Surrogate-model predictions

[ML-predicted HSE06] polar orthorhombic HfO2, Si at an O site paired with a Hf vacancy: neutral-state association energy = 9.69 eV